Predictions of a model fitted to DFT for possibly hypothetical materials (not simulated directly).

When Ga2Sn12Ge2Au3 [#53] is calculated with ML-DFT-r2SCAN, the mean sound speed is 2.0 km/s.

When La2Ni2SbP [P-6m2] is calculated with ML-DFT-r2SCAN, the mean sound speed is 2.7 km/s.

We ran ML-r2SCAN+rVV10 on Ba2ZnAg2 [Ibam] and found that its mean sound speed is 1.5 km/s.

We ran ML-DFT-r2SCAN on La3As2Zn [P4/mmm] and found that its mean sound speed is 2.5 km/s.

We ran ML-DFT-r2SCAN on Sr3Ni [#10] and found that its mean sound speed is 1.8 km/s.

When BiAgPdSe3 [P212121] is calculated with ML-DFT-r2SCAN, the mean sound speed is 1.5 km/s.

We ran ML-DFT-r2SCAN on AgGe2SiN4 [Fmm2] and found that its mean sound speed is 4.1 km/s.

We ran ML-r2SCAN+rVV10 on La4SbZrTe2 [#10] and found that its mean sound speed is 2.3 km/s.

We ran ML-DFT-r2SCAN on LaReSi3 [#107] and found that its mean sound speed is 3.2 km/s.

We ran ML-DFT-r2SCAN on PdAu2Zn3 [#123] and found that its mean sound speed is 1.6 km/s.

We ran ML-DFT-r2SCAN on Sm2Pt4VGa3 [P-4m2] and found that its mean sound speed is 2.0 km/s.

When La2NiZnO6 [P21/c] is calculated with ML-r2SCAN+U, the mean sound speed is 3.4 km/s.

When TbDy4Ti [F-43m] is calculated with ML-DFT-r2SCAN, the mean sound speed is 1.9 km/s.

We ran ML-DFT-r2SCAN on CsIn3Se2O8(OH)6 [#166] and found that its mean sound speed is 2.7 km/s.

We ran ML-r2SCAN+rVV10 on BaRaTiSe4 [#11] and found that its mean sound speed is 1.7 km/s.

We ran ML-DFT-r2SCAN on La4MgRh [#216] and found that its mean sound speed is 1.8 km/s.